Machine-learning estimates, not calculations

| Formula | Functional | Remark | Ideal work of separation [J/m^2] |
|---|---|---|---|
| Zr$_3$Te(101)/TmIn$_3$(111) interface | ML-predicted r2SCAN+rVV10 | - | 2.11 |
| Pt$_2$Si(101)/TaB$_2$(10-12) interface | ML-predicted r2SCAN+rVV10 | - | 3.16 |
| CuAu(101)–Li-ended LiAlO$_2$(101) interface | ML-predicted r2SCAN+rVV10 | this method failed a lab check: a work of adhesion's change between two substrates | 0.55 |
| YFeO$_3$(100)/BiAlO$_3$(11-20) interface | ML-predicted r2SCAN+rVV10 | - | 3.09 |